Estimates, from a fitted model

Table. ML-estimated formation enthalpy [eV/atom].
Cd₂MgBr₆: -1.31
Fe₂CoF₈: -2.45
SrSbCl₅: -1.76
Ag₆CsBrO₆: -0.32
KP₃: -0.31
GaSi: -0.01
Ti₀.₀₆Mg₀.₉₄N: -0.89
Sr₇Zn₆F₂₆: -3.48
Cr₃Mn₃V₅.₄: -0.17
Cu₃Li₂Br₈: -0.89
YbMg₄B₃O₁₀: -3.11
CeGeO₄ [I4₁/amd]: -2.83
Al4FeLa3NiO13: -3.20
FeIn2O4: -1.79
ClGd₃S₄: -2.38
Zr₂P₂S₉: -1.00
ErOBr: -3.28
ReCu₃: 0.18
Hf₁.₀₂S₁.₉Se₀.₁: -1.75
Ba3N2: -0.67
Mo₂Nb: -0.04
Al₉In₂: 0.02
Hg₃Sr₅: -0.42
ScN₁₂: 0.31